Values estimated by a neural network for known or invented materials (not calculations).

| Crystal | Symmetry | Case | Functional | Result |
|---|---|---|---|---|
| orthorhombic Co₂SeSO₈ | Cmcm | at 300 K | ML-r²SCAN+U | lattice thermal conductivity without isotope scattering 5.1 W/m-K |
| monoclinic barium chromium selenide BaCrSe₂ | P2₁ | - | ML-r²SCAN+rVV10 | estimated energy gap 0.84 eV |